# Machine-learning estimates for known or invented materials (not calculations)

[ML-DFT-r2SCAN] rhombohedral Rb₂RhTe₃O₁₂ (R3̄m): predicted band gap = 0.26 eV
[ML-DFT-r2SCAN] rhombohedral BaGaCO₄ (R3): predicted band gap = 3.71 eV
[ML-DFT-r2SCAN] tetragonal Ru₂HfSb (P4/mmm): predicted band gap = 0.00 eV
[ML-DFT-r2SCAN] hexagonal Sc₃CoAl₃Sn₂ (P6̄2m): predicted band gap = 0.00 eV